Estimates for ideal, clean interfaces

Li(110) on Li2CO3(001) (zabuyelite structure)
functional: ML-r²SCAN+rVV10
remark: this method failed a lab check: a work of adhesion's change between two substrates
ideal work of separation: 0.59 J m-2

NiSi(011)/Ag2F(01-11)
functional: ML-r²SCAN+rVV10
ideal work of separation: 2.22 J m-2

Im-3m Li(100) on Pm-3m PrB6(111)
functional: ML-r²SCAN+rVV10
ideal work of separation: 1.59 J m-2

Mg4Nb2O9(0001)/GdAlO3(110)
functional: ML-r²SCAN+rVV10
ideal work of separation: 2.09 J m-2

Pm-3m PrHg(111) on I4/mmm Ba2ZnN2(110)
functional: ML-r²SCAN+rVV10
remark: this method failed a lab check: work of separation
ideal work of separation: 1.42 J m-2

ScNbO4(110)/KrF2(101)
functional: ML-r²SCAN+rVV10
ideal work of separation: 0.72 J m-2

ZrGe(010)/YAlO3(001)
functional: ML-r²SCAN+rVV10
remark: this method failed a lab check: work of separation
ideal work of separation: 2.13 J m-2

BAsO4(100)/CdTe(110)
functional: ML-r²SCAN+rVV10
ideal work of separation: 0.41 J m-2

P63/mmc C(0001) on F-43m GaN(111)A
functional: ML-r²SCAN+rVV10
remark: this method failed a lab check: work of separation
ideal work of separation: 0.74 J m-2

Sr2Nb5O9(001)/LaZn(110)
functional: ML-r²SCAN+rVV10
ideal work of separation: 1.88 J m-2

CoAl(110) on Ti-ended CaTiO3(010) (orthorhombic perovskite structure)
functional: ML-r²SCAN+rVV10
remark: this method failed a lab check: a work of adhesion's change between two substrates
ideal work of separation: 1.56 J m-2

Fm-3m Co2MnSi(111) on P6322 Ni3N(0001)
functional: ML-r²SCAN+rVV10
ideal work of separation: 4.17 J m-2